Estimated by a model fitted to DFT

compound; theory; remark; result
BaF₂(110)/Au(111) interface; ML-estimated r2SCAN+rVV10; this method failed a lab check: a work of adhesion's change between two substrates; ideal work of separation (W_sep) 0.4 J m⁻²
Cr₂AlC(101̄0) deposited on TiO₂(110) [P4₂/mnm]; ML-estimated r2SCAN+rVV10; this method failed a lab check: work of separation; separation work 1.4 J m⁻²
NbB(111) deposited on Ca₂PI(0001); ML-estimated r2SCAN+rVV10; this method failed a lab check: work of separation; separation work 0.4 J m⁻²
I4/mmm NbGa3(101) on P2/c MgWO4(010); ML-estimated r2SCAN+rVV10; this method failed a lab check: work of separation; separation work 0.6 J m⁻²